Estimates from a network trained on simulations for possibly hypothetical materials.

Within ML-r2SCAN+rVV10, triclinic C38H18O12S2 in P-1 is found to have an effective mass of electrons of 4.6 m_0.